Formula & Theory & Remark & Result \\
\hline
In$_{0.6875}$Al$_{0.3125}$As$_{0.9375}$Sb$_{0.0625}$/GaSb interface on InP(001) & ML-HSE06 + SOC & this method failed a lab check & conduction band offset of GaSb with respect to In$_{0.6875}$Al$_{0.3125}$As$_{0.9375}$Sb$_{0.0625}$ 0.65 eV \\
In$_{0.25}$Al$_{0.75}$As$_{0.6875}$P$_{0.3125}$/Al$_x$Ga$_{1-x}$As (x = 0.3125) interface on GaAs(001) & ML-HSE06 + SOC & this method failed a lab check & conduction band offset of Al$_{0.3125}$Ga$_{0.6875}$As with respect to In$_{0.25}$Al$_{0.75}$As$_{0.6875}$P$_{0.3125}$ 0.11 eV \\
ZnO/Al0.875Ga0.125N on AlN(0001) & ML-HSE06 + SOC & this method failed a lab check & conduction band offset of Al$_{0.875}$Ga$_{0.125}$N with respect to ZnO 1.61 eV \\
In0.4375Al0.5625As/In0.8125Ga0.1875P on AlAs0.75P0.25(001) & ML-HSE06 + SOC & this method failed a lab check & conduction band offset of In$_{0.8125}$Ga$_{0.1875}$P with respect to In$_{0.4375}$Al$_{0.5625}$As -0.25 eV \\
CdS0.75Te0.25/InAs on GaSb(001) & ML-HSE06 + SOC & this method failed a lab check & conduction band offset of InAs with respect to CdS$_{0.75}$Te$_{0.25}$ -0.46 eV \\
In0.1875Ga0.8125Sb/Al0.6875Ga0.3125As0.4375Sb0.5625 on InP(110) & ML-HSE06 + SOC & this method failed a lab check & conduction band offset of Al$_{0.6875}$Ga$_{0.3125}$As$_{0.4375}$Sb$_{0.5625}$ with respect to In$_{0.1875}$Ga$_{0.8125}$Sb 0.35 eV \\
In$_x$Al$_{1-x}$As (x = 0.1875)/Al$_{0.25}$Ga$_{0.75}$As$_{0.5}$Sb$_{0.5}$ interface on InP(001) & ML-HSE06 + SOC & this method failed a lab check & conduction band offset of Al$_{0.25}$Ga$_{0.75}$As$_{0.5}$Sb$_{0.5}$ with respect to In$_{0.1875}$Al$_{0.8125}$As -0.03 eV \\
In0.1875Ga0.8125As0.5625P0.4375/AlAs0.0625P0.9375 on GaAs(110) & ML-HSE06 + SOC & this method failed a lab check & conduction band offset of AlAs$_{0.0625}$P$_{0.9375}$ with respect to In$_{0.1875}$Ga$_{0.8125}$As$_{0.5625}$P$_{0.4375}$ -0.22 eV \\
Si0.0625Ge0.9375/Ge on GaAs(110) & ML-HSE06 + SOC & this method failed a lab check & conduction band offset of Ge with respect to Si$_{0.0625}$Ge$_{0.9375}$ 0.01 eV \\
In$_{0.5}$Al$_{0.4375}$Ga$_{0.0625}$As/Al$_x$Ga$_{1-x}$Sb (x = 0.375) interface on InAs(001) & ML-HSE06 + SOC & this method failed a lab check & conduction band offset of Al$_{0.375}$Ga$_{0.625}$Sb with respect to In$_{0.5}$Al$_{0.4375}$Ga$_{0.0625}$As 0.74 eV \\
Ge$_{1-x}$Sn$_x$ (x = 0.125)/In$_{0.1875}$Al$_{0.5}$Ga$_{0.3125}$As$_{0.375}$P$_{0.625}$ interface on Si$_{0.4375}$Ge$_{0.5625}$(110) & ML-HSE06 + SOC & this method failed a lab check & conduction band offset of In$_{0.1875}$Al$_{0.5}$Ga$_{0.3125}$As$_{0.375}$P$_{0.625}$ with respect to Ge$_{0.875}$Sn$_{0.125}$ 0.36 eV \\
In0.875Ga0.125P0.4375Sb0.5625/In0.4375Ga0.5625Sb on InAs(001) & ML-HSE06 + SOC & this method failed a lab check & conduction band offset of In$_{0.4375}$Ga$_{0.5625}$Sb with respect to In$_{0.875}$Ga$_{0.125}$P$_{0.4375}$Sb$_{0.5625}$ 0.30 eV \\
In$_x$Ga$_{1-x}$As (x = 0.8125)/Al$_x$Ga$_{1-x}$As (x = 0.75) interface on InP(001) & ML-HSE06 + SOC & this method failed a lab check & conduction band offset of Al$_{0.75}$Ga$_{0.25}$As with respect to In$_{0.8125}$Ga$_{0.1875}$As 0.84 eV \\
In$_x$Al$_{1-x}$As (x = 0.5)/GaAs$_{1-x}$P$_x$ (x = 0.125) interface on GaAs(110) & ML-HSE06 + SOC & this method failed a lab check & conduction band offset of GaAs$_{0.875}$P$_{0.125}$ with respect to In$_{0.5}$Al$_{0.5}$As 0.03 eV \\
GaN/Mg0.3125Zn0.6875O on ZnO(0001) & ML-HSE06 + SOC & this method failed a lab check & conduction band offset of Mg$_{0.3125}$Zn$_{0.6875}$O with respect to GaN 0.11 eV \\
In$_x$Ga$_{1-x}$P (x = 0.6875)/In$_{0.25}$Al$_{0.25}$Ga$_{0.5}$As$_{0.3125}$P$_{0.6875}$ interface on GaAs(001) & ML-HSE06 + SOC & this method failed a lab check & conduction band offset of In$_{0.25}$Al$_{0.25}$Ga$_{0.5}$As$_{0.3125}$P$_{0.6875}$ with respect to In$_{0.6875}$Ga$_{0.3125}$P 0.32 eV \\
Al0.375Ga0.625As0.75P0.25/Al0.0625Ga0.9375As on AlP(001) & ML-HSE06 + SOC & this method failed a lab check & conduction band offset of Al$_{0.0625}$Ga$_{0.9375}$As with respect to Al$_{0.375}$Ga$_{0.625}$As$_{0.75}$P$_{0.25}$ 0.09 eV \\
GaAs$_{1-x}$P$_x$ (x = 0.1875)/Al$_x$Ga$_{1-x}$As (x = 0.875) interface on GaAs(001) & ML-HSE06 + SOC & this method failed a lab check & conduction band offset of Al$_{0.875}$Ga$_{0.125}$As with respect to GaAs$_{0.8125}$P$_{0.1875}$ 0.05 eV \\
Hg$_x$Zn$_{1-x}$Te (x = 0.0625)/Al$_x$Ga$_{1-x}$Sb (x = 0.1875) interface on InAs(001) & ML-HSE06 + SOC & this method failed a lab check & conduction band offset of Al$_{0.1875}$Ga$_{0.8125}$Sb with respect to Hg$_{0.0625}$Zn$_{0.9375}$Te -0.34 eV \\
Ge/Si$_{1-x}$Sn$_x$ (x = 0.0625) interface on Al$_{0.8125}$Ga$_{0.1875}$P(001) & ML-HSE06 + SOC & this method failed a lab check & conduction band offset of Si$_{0.9375}$Sn$_{0.0625}$ with respect to Ge -0.45 eV \\
In$_x$Ga$_{1-x}$As (x = 0.8125)/Al$_{0.875}$Ga$_{0.125}$As$_{0.0625}$Sb$_{0.9375}$ interface on In$_{0.375}$Al$_{0.625}$As(001) & ML-HSE06 + SOC & this method failed a lab check & conduction band offset of Al$_{0.875}$Ga$_{0.125}$As$_{0.0625}$Sb$_{0.9375}$ with respect to In$_{0.8125}$Ga$_{0.1875}$As 0.92 eV \\
InAs$_{1-x}$P$_x$ (x = 0.9375)/AlAs interface on GaSb(001) & ML-HSE06 + SOC & this method failed a lab check & conduction band offset of AlAs with respect to InAs$_{0.0625}$P$_{0.9375}$ 0.38 eV \\
GaAs/In$_{0.1875}$Al$_{0.8125}$As$_{0.9375}$P$_{0.0625}$ interface on GaAs(001) & ML-HSE06 + SOC & this method failed a lab check & conduction band offset of In$_{0.1875}$Al$_{0.8125}$As$_{0.9375}$P$_{0.0625}$ with respect to GaAs 0.14 eV \\
Al$_x$Ga$_{1-x}$As (x = 0.125)/In$_{0.5}$Ga$_{0.5}$As$_{0.875}$Sb$_{0.125}$ interface on In$_{0.625}$Al$_{0.375}$As(001) & ML-HSE06 + SOC & this method failed a lab check & conduction band offset of In$_{0.5}$Ga$_{0.5}$As$_{0.875}$Sb$_{0.125}$ with respect to Al$_{0.125}$Ga$_{0.875}$As -0.27 eV \\
Mg$_x$Zn$_{1-x}$O (x = 0.25)/GaN interface on ZnO(0001) & ML-HSE06 + SOC & this method failed a lab check & conduction band offset of GaN with respect to Mg$_{0.25}$Zn$_{0.75}$O -0.05 eV \\
InSb/In$_{0.6875}$Al$_{0.3125}$P$_{0.1875}$Sb$_{0.8125}$ interface on In$_{0.8125}$Ga$_{0.1875}$Sb(001) & ML-HSE06 + SOC & this method failed a lab check & conduction band offset of In$_{0.6875}$Al$_{0.3125}$P$_{0.1875}$Sb$_{0.8125}$ with respect to InSb 0.16 eV \\
Zn$_x$Cd$_{1-x}$S (x = 0.5)/Al$_{0.375}$Ga$_{0.625}$As$_{0.75}$P$_{0.25}$ interface on Al$_{0.4375}$Ga$_{0.5625}$As(001) & ML-HSE06 + SOC & this method failed a lab check & conduction band offset of Al$_{0.375}$Ga$_{0.625}$As$_{0.75}$P$_{0.25}$ with respect to Zn$_{0.5}$Cd$_{0.5}$S 0.64 eV \\
InSb/In$_x$Ga$_{1-x}$P (x = 0.5) interface on GaAs(001) & ML-HSE06 + SOC & this method failed a lab check & conduction band offset of In$_{0.5}$Ga$_{0.5}$P with respect to InSb 0.56 eV \\
AlAs/Al$_{0.6875}$Ga$_{0.3125}$As$_{0.5625}$P$_{0.4375}$ interface on GaP(001) & ML-HSE06 + SOC & this method failed a lab check & conduction band offset of Al$_{0.6875}$Ga$_{0.3125}$As$_{0.5625}$P$_{0.4375}$ with respect to AlAs 0.13 eV \\
In$_x$Al$_{1-x}$As (x = 0.3125)/In$_{0.1875}$Al$_{0.3125}$Ga$_{0.5}$As interface on Ge$_{0.9}$Sn$_{0.1}$(001) & ML-HSE06 + SOC & this method failed a lab check & conduction band offset of In$_{0.1875}$Al$_{0.3125}$Ga$_{0.5}$As with respect to In$_{0.3125}$Al$_{0.6875}$As -0.27 eV \\
ZnO/In$_x$Al$_{1-x}$N (x = 0.125) interface on GaN(0001) & ML-HSE06 + SOC & this method failed a lab check & conduction band offset of In$_{0.125}$Al$_{0.875}$N with respect to ZnO 1.04 eV \\
InAs/Si$_{0.65625}$Ge$_{0.25}$Sn$_{0.09375}$ interface on Ge(001) & ML-HSE06 + SOC & this method failed a lab check & conduction band offset of Si$_{0.65625}$Ge$_{0.25}$Sn$_{0.09375}$ with respect to InAs 0.35 eV \\